## tetragonal Zn2NiF6 (P4_2/mnm, no. 136)
ML-r2SCAN+U results
estimated change in the smallest direct energy gap per unit volumetric strain: -2.28 eV